Compound & Symmetry & Functional & Formation enthalpy [eV atom⁻¹] \\
\hline
YAl5S6 & C2/m & ML-DFT-r2SCAN & -1.11 \\